Within ML-r²SCAN, intermetallic YCo3Ni3Rh7 (P4/m, no. 83) is found to have a shear modulus of 85 GPa.
Within ML-r²SCAN+rVV10, C13H14N2 (P-1, no. 2) is found to have a mean electron mass of 5.0 electron masses.
amorphous Si39B38Ga23 oxide was studied in ML-r²SCAN+rVV10 (remark: a learned potential made the glass), where its density equals 2.59 g/cm³.
Within ML-r²SCAN with HSE06's shift, amorphous Ni62Na27Ti11 oxide (remark: a learned potential made the glass; this method failed a lab check) is found to have a predicted Tauc gap of 3.96 eV.